We used a machine-learned model to estimate what the named method would give for every value below; these are not calculations or measurements. Some random noise has been added.

For an extra Ta atom between lattice sites at the boundary between SiGe(110) and a film of HfSi (remark: an idealized interface), the surrogate r2SCAN segregation energy (dopant energy at the best interface site minus that inside the semiconductor) is -3.4 eV.
Within the surrogate r2SCAN approximation, the interface segregation energy for the F interstitial at the junction of YRh (relaxed from COD 2310893) and Si(111) (remark: an idealized interface) takes the value -0.8 eV.
Evaluating the bulk-to-interface segregation energy for the amorphous Y2Zr2O7/Si3Ge(001) heterointerface hosting Te occupying one Si site (remark: an idealized interface; a learned potential made the glass) with surrogate r2SCAN gives -1.27 eV.
Modelling the 1NN complex of the Cl_i defect with a single H interstitial in Ge (remark: all defects neutral) with surrogate HSE06, one finds that the binding energy is 1.2 eV.
Surrogate HSE06 binding energy (drop in energy from two distant neutral defects to one neutral pair) for the 1NN complex of Co at an interstitial site with Ca substituting for Si in SiGe, ordered as zinc blende (the real alloy is random): 1.7 eV.
For the bulk-to-interface segregation energy of the Ga_Si substitutional defect at the SiGe(001) face beneath a layer of Lu (remark: an idealized interface), surrogate r2SCAN yields -0.3 eV.
We consider the Be3SV cluster in silicon, for which the surrogate HSE06 full dissociation energy (cost of separating the cluster into a vacancy and individual dopants, all neutral) is 7.5 eV.
What does surrogate HSE06 give for the binding energy (cost of moving the two defects far apart, all species neutral) of a complex of the Zr_i defect and a single Cr interstitial at nearest-neighbour separation in AlN (P63mc)? about 1.8 eV.
Checked the surrogate HSE06 binding energy (neutral pair relative to its separate neutral parts, positive if bound) for a defect pair in C (Fd-3m) with a single Mn atom replacing C next to Y on a host lattice site and got about 3.2 eV.
The short answer is that the surrogate r2SCAN+rVV10 relaxed separation work for a film of Cd(0001) on CoSi(110) (FeSi structure) with F impurities at 8.6e14 cm⁻² at the interface (remark: this method has passed no lab check, and failed one on pairs that react) is 0.5 J/m².
The pair dissociation energy (energy needed to split the neutral pair into isolated neutral defects) obtained with surrogate HSE06 for one O atom in place of a host S atom in the first coordination shell of Br occupying one S site in monolayer WS2 is 1.1 eV.
The predicted neutral-pair binding energy (positive when the pair is more stable than its separate neutral parts) for one Mo atom in place of a host Ge atom and Nb on a host lattice site on neighbouring sites in germanium, using surrogate HSE06, is about 1.8 eV.
The table lists the surrogate r2SCAN minimum segregation energy (interface minus semiconductor interior, at the most favourable site) for Te substituting for Ge in the interfacial region of CaGe/Ge(110) (remark: an idealized interface) as about -1.6 eV.
For the relaxed adhesion energy (work per area to split the interface, minimized over which surface keeps the impurity) for a film of CuAu(101) on rock salt-type TaN(110) with H at 0.42 monolayer coverage at the interface (remark: this method has passed no lab check, and failed one on pairs that react), the surrogate r2SCAN+rVV10 value is about 1.3 J/m2.
Entry for germanium with Be on the Ge sublattice sitting right next to one Mg atom in place of a host Ge atom: surrogate HSE06 binding energy (separated minus paired, all defects neutral) = 0.9 eV.
With surrogate r2SCAN+rVV10, the film-substrate work of separation (including relaxation, with the impurity remaining on the surface where it is more stable) for Pt-ended PtCoO2(0001) (delafossite structure) covered first with Cl at a dose of 1.3e15 cm^-2 and then with Ir(111) (remark: this method has passed no lab check, and failed one on pairs that react) is 1.3 J/m2.
For reference, the surrogate r2SCAN best-site segregation energy (interface minus semiconductor interior) for TaCr2 on Si(111) with one Ti atom in an interstitial position at the interface (remark: an idealized interface) is about -2.98 eV.
